# Estimates from a network trained on simulations for materials that may not exist (not calculations)

We ran ML-r2SCAN with HSE06 band edges on a substitutional C impurity at the O site in orthorhombic Nb2CaO4 [Pbcm] (in the growth that favours it most) (remark: further charges may be stable) and found that its midgap formation energy is 2.03 eV.
We ran ML-r2SCAN+rVV10 with HSE06 band edges on the F vacancy in orthorhombic sodium pentafluorotellurate(IV) [Pnma] (in the growth that favours it most) (remark: further charges may be stable) and found that its midgap formation energy is 1.06 eV.
We ran ML-r2SCAN+rVV10 with HSE06 band edges on a substitutional Te impurity at the Sb site in cubic indium antimonide [F-43m] (in the growth that favours it most) (remark: further charges may be stable) and found that its midgap formation energy is 0.02 eV.
When La on Ba's site in Ba15Al8In4Te12Se14S7 [P-1] (in the growth that favours it most) is calculated with ML-r2SCAN with HSE06 band edges (remark: further charges may be stable), the midgap formation energy is 0.35 eV.
When the Sr vacancy in cubic PbSr6O8 [Fm-3m] (in the growth that favours it most) is calculated with ML-r2SCAN with HSE06 band edges (remark: further charges may be stable), the midgap formation energy is 2.73 eV.
We ran ML-r2SCAN with HSE06 band edges on O vacancy in AlTaO4 [C2/m] (in the growth that favours it most) (remark: further charges may be stable) and found that its midgap formation energy is 0.32 eV.
When S on F's site in BaZnF4 [Cmc21] (in the growth that favours it most) is calculated with ML-r2SCAN with HSE06 band edges (remark: further charges may be stable), the midgap formation energy is 1.88 eV.
We ran ML-r2SCAN+rVV10 with HSE06 band edges on the Pb vacancy in trigonal BiPbNaBr6 [P-31c] (in the growth that favours it most) (remark: further charges may be stable) and found that its midgap formation energy is 0.74 eV.
We ran ML-r2SCAN+rVV10 with HSE06 band edges on H in an interstitial position in orthorhombic AgRbTe [Cmcm] (in the growth that favours it most) (remark: further charges may be stable) and found that its midgap formation energy is 1.87 eV.
When a substitutional In impurity at the Ge site in monoclinic MgGe2Se5 [Cc] (in the growth that favours it most) is calculated with ML-r2SCAN+rVV10 with HSE06 band edges (remark: further charges may be stable), the midgap formation energy is 0.48 eV.
We ran ML-r2SCAN+rVV10 with HSE06 band edges on a substitutional O impurity at the S site in tetragonal lithium thioindate [I4_1/amd] (in the growth that favours it most) (remark: further charges may be stable) and found that its midgap formation energy is 1.04 eV.
When a substitutional P impurity at the As site in cubic Al4Sb3As [P-43m] (in the growth that favours it most) is calculated with ML-r2SCAN+rVV10 with HSE06 band edges (remark: further charges may be stable), the midgap formation energy is 0.20 eV.
We ran ML-r2SCAN with HSE06 band edges on antisite S on the Zn sublattice in cubic Ga4ZnMgS8 [Fd-3m] (in the growth that favours it most) (remark: further charges may be stable) and found that its midgap formation energy is 1.61 eV.
We ran ML-r2SCAN with HSE06 band edges on the La vacancy in trigonal HfLaSbO6 [P-31c] (in the growth that favours it most) (remark: further charges may be stable) and found that its midgap formation energy is 3.19 eV.
When a substitutional Co impurity at the Pr site in rhombohedral PrLi3S3 [R-3] is calculated with an ML model of the study of a defect (r2SCAN, against HSE06's band edges, with one trapped carrier's self-interaction removed) (remark: further charges may be stable), the defect formation energy E_f (EF at midgap, most favorable chemical potentials) is 1.27 eV.
When the As vacancy in tetragonal Ni4Hf3As4 [I-42m] (in the growth that favours it most) is calculated with ML-r2SCAN with HSE06 band edges (remark: further charges may be stable), the midgap formation energy is 3.84 eV.